Machine-learning estimates for possibly hypothetical materials:

- amorphous (HfO2)0.78(Al2O3)0.099(TiO2)0.121: ML-r²SCAN+rVV10 (remark: a learned potential made the glass) Young's modulus E 149 GPa